Estimates for ideal, clean interfaces

compound & method & remark & work of separation W$_{sep}$ [J m-2] \\
\hline
hexagonal Ru (0001)/orthorhombic MgB$_{7}$ (011) junction & estimated r2SCAN+rVV10 & this method failed a lab check: work of separation & 4.02 \\
cubic HfRu (100)/orthorhombic Ba$_{2}$PdF$_{6}$ (100) junction & estimated r2SCAN+rVV10 & this method failed a lab check: work of separation & 1.75 \\
bcc Mo (110)/β-BaO$_{2}$H$_{2}$ (001) junction & estimated r2SCAN+rVV10 & this method failed a lab check: work of separation & 0.93 \\
hexagonal LaSeF (0001)/cubic Li$_{2}$Se (111) junction & estimated r2SCAN+rVV10 & - & 0.65 \\
Al$_{3}$Sc (111)/Mo$_{2}$N (101) (anti-anatase structure) & estimated r2SCAN+rVV10 & this method has passed no lab check, and failed one on pairs that react & 3.22 \\
WC-type MoP (10$\bar{1}$1)/orthorhombic LaRh (111) junction & estimated r2SCAN+rVV10 & - & 2.72 \\
cubic Laves phase PrPt$_{2}$ (111)/cubic Li$_{3}$Sb (100) junction & estimated r2SCAN+rVV10 & this method failed a lab check: work of separation & 1.92 \\
hexagonal Mo$_{2}$GaC (10$\bar{1}$2)/zircon-type ZrSiO$_{4}$ (110) junction & estimated r2SCAN+rVV10 & this method failed a lab check: work of separation & 0.99 \\